None of the values below was calculated or measured; each is a machine-learned estimate of what the named method would yield. Some random noise has been added.

For a titanium–yttrium defect pair (Ti_i–Y_Si) in zircon (ZrSiO4), the ML-estimated HSE binding energy Eb (energy released on pairing) for neutral defects is 7.13 eV.
Applied to carbon on the oxygen site adjacent to a copper interstitial in baddeleyite (zirconium dioxide), ML-estimated HSE gives the binding energy (positive if they attract) (between neutral defects) as 3.95 eV.
The predicted binding energy E_b (energy cost of separating the pair) for neutral defects for the Sb_N-Na_i associate in BN (F-43m), using ML-estimated HSE, is 0.3 eV.
Checked the ML-estimated HSE association energy (neutral defects, positive if bound) for a substitutional oxygen atom adjacent to nickel in an interstitial position in C (carbon) (#227) and got about 5.77 eV.
Modelling Bi on Zn's site next to P on Zn's site in InGaZnO4 (P2/m, an ordered alloy) with ML-estimated HSE, one finds that the pairing energy for neutral pair from neutral constituents (energy cost of separating the pair) is 0.64 eV.
